monolayer SnO on TiTe2 was studied in ML-r2SCAN+rVV10, where its unrelaxed work of separation W_sep equals 0.22 J m-2.
ZnFeAl4O8 (space group R3m) was studied in ML-DFT-r2SCAN, where its ΔH_f equals -2.78 eV/atom.
Within ML-DFT-HSE06, amorphous germanium aluminum scandium oxynitride (Al/(Ge+Al+Sc) = 0.14, Sc/(Ge+Al+Sc) = 0.07, N/(N+O) = 0.34) (remark: a learned potential made the glass) is found to have an estimated band gap including tail states of 3.63 eV.
a SrSnO3/AgTaO3 heterostructure on a (001) BaTiO3 substrate was studied in an ML model of a dielectric-dependent hybrid + SOC (remark: this method failed a lab check), where its conduction-band offset (AgTaO3 minus SrSnO3) equals -0.06 eV.
Within ML-r2SCAN+rVV10 with HSE06 band edges, the MnSe(100)/Ba2TiO4(001) heterojunction is found to have a valence-band offset (MnSe minus Ba2TiO4) of 2.74 eV.
Within ML-DFT-HSE06, NH4CuWSe4 (space group P1) is found to have an estimated electronic band gap of 1.82 eV.
La2Sc3Zn5In5S15 (space group P-3m1) was studied in ML-r2SCAN+rVV10, where its ΔH_f equals -1.35 eV/atom.
Within ML-r2SCAN+rVV10 with HSE06 band edges, Rh(001) on LaScO3(010) (orthorhombic perovskite structure) is found to have an electron Schottky barrier of 3.37 eV.